Learned estimates of DFT results for real and hypothetical materials

With ML-r2SCAN+rVV10, we obtain for a-In₀.₉₅Nb₀.₀₅O₁.₀₃N₀.₃₄ (remark: a learned potential made the glass) a density of 6.77 g/cm³.
With ML-r2SCAN+rVV10, we obtain for amorphous Si18As15Te67 (remark: a learned potential made the glass) a density of 4.89 g/cm³.
With ML-r2SCAN+rVV10, we obtain for amorphous In81Ag11Hf8 oxide (remark: a learned potential made the glass) a density of 7.23 g/cm³.
With ML-r2SCAN+rVV10, we obtain for amorphous Sb80Zn10Ge10 oxide (remark: a learned potential made the glass) a density of 5.63 g/cm³.
With ML-r2SCAN+rVV10, we obtain for a-Si₂₀As₃₄Te₄₆ (at.%) (remark: a learned potential made the glass) a density of 4.69 g/cm³.
Calculations on a-ZrO₂–SiO₂–BaO (41 mol% ZrO₂, 37 mol% SiO₂, 22 mol% BaO) with ML-r2SCAN+rVV10 (remark: a learned potential made the glass) yield a density of 4.34 g/cm³.
Calculations on amorphous Si53Zr28Al19 oxynitride with 40% N with ML-r2SCAN+rVV10 (remark: a learned potential made the glass) yield a density of 3.67 g/cm³.
With ML-r2SCAN+rVV10, we obtain for a-Ge₁₀As₁₃Sb₄Te₇₃ (at.%) (remark: a learned potential made the glass) a density of 5.52 g/cm³.
With ML-r2SCAN+rVV10, we obtain for a-SiO₂–Al₂O₃–La₂O₃–ZnO (84.9 mol% SiO₂, 7.8 mol% Al₂O₃, 3.9 mol% La₂O₃, 3.4 mol% ZnO) (remark: a learned potential made the glass) a density of 2.68 g/cm³.
Calculations on a-Co₈₂Ni₃B₁₅ (at.%) with ML-DFT-r2SCAN (remark: a learned potential made the glass) yield a density of 8.54 g/cm³.
Calculations on a-Hf₀.₉₄Si₀.₀₆O₀.₂₃N₁.₁₈ with ML-r2SCAN+rVV10 (remark: a learned potential made the glass) yield a density of 10.06 g/cm³.
With ML-r2SCAN+rVV10, we obtain for a-HfO₂–ZrO₂–TiO₂–PbO (37 mol% HfO₂, 22 mol% ZrO₂, 21 mol% TiO₂, 20 mol% PbO) (remark: a learned potential made the glass) a density of 7.31 g/cm³.
Calculations on a-Si₀.₆₉Hf₀.₂₃Mg₀.₀₈O₀.₇₁N₀.₈ with ML-r2SCAN+rVV10 (remark: a learned potential made the glass) yield a density of 4.60 g/cm³.
With ML-r2SCAN+rVV10, we obtain for a-Ge₁₅Te₆₆Se₁₉ (at.%) (remark: a learned potential made the glass) a density of 5.26 g/cm³.
With ML-DFT-r2SCAN, we obtain for a-Fe₄₆Ta₃₀B₂₄ (at.%) (remark: a learned potential made the glass) a density of 11.42 g/cm³.
With ML-r2SCAN+rVV10, we obtain for a-In₇₅Ge₁₅Si₃S₇ (at.%) (remark: a learned potential made the glass) a density of 6.20 g/cm³.